ML estimates for possibly hypothetical materials (not simulated directly):

* strontium hydroxide fluoride [P6_3mc]: ML-r2SCAN+rVV10 elastic shear modulus 20.3 GPa
* silver bismuth sulphide [P3m1]: ML-r²SCAN elastic shear modulus 13.9 GPa